The numbers that follow are not calculations or measurements: all are machine-learned estimates of what the specified method would give. Some random noise has been added.

As for interstitial Al next to interstitial Ni in diamond-cubic Ge (Fd-3m), the pairing energy for neutral pair from neutral constituents (isolated defects minus complex) with ML-predicted HSE06 comes out at 0.79 eV.
The short answer is that the ML-predicted HSE06 E<sub>bind</sub> (neutral defects, isolated defects minus complex) for substitutional Al complexed with substitutional La in diamond-cubic Ge is 1.0 eV.
With exchange and correlation described by ML-predicted HSE06, the binding energy of the added interstitial for one iron atom in an interstitial position attached to a vacant site bordered by three C in substitutional positions in diamond cubic Si (remark: all defects neutral) is about 2.31 eV.
When the W_i defect trapped by a single B2V defect in diamond cubic Si is treated with ML-predicted HSE06, the trapping energy (energy released when the neutral cluster binds one more neutral interstitial) is about 3.6 eV.
The binding energy (positive if they attract) (between neutral defects) that ML-predicted HSE06 assigns to substitutional Al complexed with substitutional O in diamond-cubic Ge (Fd3̄m) is 1.7 eV.
Result for a cluster of three Zn and one Ga substituted next to a vacancy in diamond cubic Si (Fd-3m), ML-predicted HSE06 level, vacancy-dopant cluster binding energy (amount by which the neutral cluster lies below all its isolated neutral parts): 6.3 eV.
Within the ML-predicted HSE06 approximation, the binding energy of the complex (> 0 is attractive) for neutral pair from neutral constituents for niobium at an interstitial site neighboring a substitutional gold impurity in diamond-cubic germanium takes the value 1.9 eV.
For the binding energy Eb (neutral pair from neutral constituents, isolated defects minus complex) for Be(Si)-Liᵢ in diamond cubic elemental silicon (Fd3̄m, cubic), the ML-predicted HSE06 value is 1.6 eV.
The entry for the complex formed by Mn replacing Ge and a H interstitial in zincblende SiGe (F-43m, #216, ordered alloy) records the ML-predicted HSE06 Eb for neutral defects (positive if bound) as about 2.6 eV.
The predicted binding energy (neutral defects, energy released on pairing) for the (Zn(Ge) + Y(Ge)) complex in germanium, using ML-predicted HSE06, is about 1.25 eV.
